Surrogate-model predictions

With surrogate HSE, we obtain for a defect pair of yttrium on the zirconium site and a native oxygen interstitial (Y_{Zr}–Oᵢ) in monoclinic zirconia a binding energy (positive if they attract) (Fermi level at the conduction band's bottom) of -0.06 eV.

Calculations on a defect pair of gallium on the silicon site and phosphorus on the silicon site (GaSi–PSi) in beta-silicon nitride with surrogate HSE yield a binding energy (positive if they attract) (between neutral defects) of 4.95 eV.

Calculations on Li on Ge's site next to Zn on Ge's site in α-quartz GeO2 in P3121 with ML-HSE (remark: shallow levels aren't counted) yield a transition level above valence band (-1/-2) of 3.18 eV.

With ML-predicted HSE, we obtain for a defect pair of beryllium on the silicon site and lithium in an interstitial position (Be_{Si}–Liᵢ) in α-quartz silica in P3₂21, No. 154 (remark: shallow levels aren't counted) a transition level above valence band (+1/0) of 0.83 eV.

With ML-estimated HSE, we obtain for a defect pair of an arsenic antisite on the gallium site and indium on the gallium site (AsGa–InGa) in gallium arsenide a binding energy (positive if they attract) (As_Ga(+1) + In_Ga(0) → As_Ga–In_Ga(+1)) of 0.03 eV.

Calculations on lanthanum interstitial migration in 4H-silicon carbide in P6₃mc, No. 186 (q=+1) with ML-predicted r²SCAN yield a migration barrier of 2.08 eV.

Calculations on a defect pair of substitutional nitrogen and manganese in an interstitial position (N_{Si}–Mnᵢ) in silicon with surrogate HSE yield a binding energy (positive if they attract) (Fermi level at mid-gap) of 1.9 eV.

With ML-estimated r²SCAN, we obtain for tin interstitial migration in zinc telluride (q=+2) a migration barrier of 0.93 eV.

Calculations on Li on Hf's site next to Ta on Hf's site in monoclinic HfO2 in P21/c with ML-predicted HSE yield a binding energy (positive if they attract) (Fermi level at mid-gap) of 0.94 eV.

With ML-predicted HSE, we obtain for a defect pair of sulfur on the nitrogen site and antimony on the aluminum site (SN–SbAl) in aluminum nitride a binding energy (positive if they attract) (S_N(0) + Sb_Al(0) → S_N–Sb_Al(0)) of 1.16 eV.

With ML-r²SCAN, we obtain for aluminum interstitial migration in ordered zinc blende SiGe in F-43m, No. 216 (q=+3) a migration barrier of 0.86 eV.

Calculations on a defect pair of sodium on the zinc site and nitrogen in an interstitial position (Na_{Zn}–Nᵢ) in zinc oxide with estimated HSE (remark: shallow levels aren't counted) yield a transition level below conduction band (0/-1) of 0.79 eV.

Calculations on a defect pair of calcium on the gallium site and nickel in an interstitial position (Ca_{Ga}–Niᵢ) in monoclinic gallium oxide with ML-estimated HSE (remark: shallow levels aren't counted) yield a transition level below conduction band (+1/0) of 1.19 eV.

With ML-estimated r²SCAN, we obtain for calcium-vacancy-assisted migration of calcium-site tin in fluorite-type calcium fluoride in Fm-3m, No. 225 (q=0) a migration barrier of 2.39 eV.

With estimated r²SCAN, we obtain for Ga migration by the vacancy mechanism in TiN in Fm-3m (rock-salt, on N's site, paired with a vacancy of N) a migration barrier of 3.57 eV.

With surrogate r²SCAN, we obtain for nickel-vacancy-assisted migration of nickel-site tungsten in fluorite-type nickel disilicide in Fm-3m, No. 225 a migration barrier of 3.46 eV.

With estimated HSE, we obtain for a defect pair of lanthanum on the zirconium site and fluorine in an interstitial position (La_{Zr}–Fᵢ) in HZO in Pc, No. 7 (an ordered alloy) (remark: shallow levels aren't counted) a transition level above valence band (0/-2) of 1.51 eV.

Calculations on a defect pair of lanthanum on the gallium site and fluorine in an interstitial position (La_{Ga}–Fᵢ) in IGZO in P2/m, No. 10 (an ordered alloy) with ML-HSE (remark: shallow levels aren't counted) yield a transition level above valence band (+2/+1) of 0.03 eV.

Calculations on Si on Sn's site next to Zr on Sn's site in rutile SnO2 in P42/mnm with ML-estimated HSE yield a binding energy (positive if they attract) (Si_Sn(0) + Zr_Sn(0) → Si_Sn–Zr_Sn(0)) of 0.17 eV.

Calculations on a defect pair of manganese on the lanthanum site and vanadium in an interstitial position in hexagonal lanthanum oxide in P-3m1, No. 164 with ML-HSE (remark: shallow levels aren't counted) yield a transition level above valence band (0/-1) of 3.74 eV.

Calculations on a defect pair of barium on the magnesium site and carbon on the magnesium site (BaMg–CMg) in magnesium oxide with ML-predicted HSE yield a binding energy (positive if they attract) (Ba_Mg(0) + C_Mg(-3) → Ba_Mg–C_Mg(-3)) of 1.37 eV.

With ML-estimated r²SCAN, we obtain for Cu migration by the interstitial mechanism in Al2O3 in R-3c (corundum, charge 0) a migration barrier of 1.51 eV.

Calculations on a defect pair of germanium on the lanthanum site and germanium on the lanthanum site (GeLa–GeLa) in rhombohedral perovskite lanthanum aluminate with surrogate HSE yield a binding energy (positive if they attract) (Ge_La(-1) + Ge_La(-1) → Ge_La–Ge_La(-2)) of 0.49 eV.

Calculations on a defect pair of an oxygen vacancy and carbon in an interstitial position (V_{O}–Cᵢ) in cubic scandium oxide in Ia-3, No. 206 with surrogate HSE (remark: shallow levels aren't counted) yield a transition level above valence band (+4/+2) of 2.17 eV.

With estimated HSE, we obtain for a defect pair of lanthanum on the gallium site and a gallium vacancy (LaGa–VGa) in gallium nitride a binding energy (positive if they attract) (between neutral defects) of 1.31 eV.

With estimated HSE, we obtain for a defect pair of fluorine on the selenium site and sodium in an interstitial position (F_{Se}–Naᵢ) in zinc selenide (remark: shallow levels aren't counted) a transition level above valence band (+2/0) of 1.76 eV.

Calculations on Cl migration by the vacancy mechanism in In2O3 in Ia-3 (bixbyite, on O's site, paired with a vacancy of O, charge +1) with surrogate r²SCAN yield a migration barrier of 2.6 eV.

With estimated HSE, we obtain for a defect pair of carbon on the phosphorus site and gallium on the phosphorus site (CP–GaP) in indium phosphide a binding energy (positive if they attract) (C_P(-1) + Ga_P(+1) → C_P–Ga_P(0)) of 0.66 eV.

Calculations on a defect pair of a boron antisite on the nitrogen site and cobalt in an interstitial position (B_{N}–Coᵢ) in hexagonal boron nitride with estimated HSE (remark: shallow levels aren't counted) yield a transition level above valence band (0/-1) of 4.09 eV.

Calculations on titanium interstitial migration in bulk 2H-tungsten diselenide in P6₃/mmc, No. 194 (q=+1) with ML-estimated r²SCAN yield a migration barrier of 1.63 eV.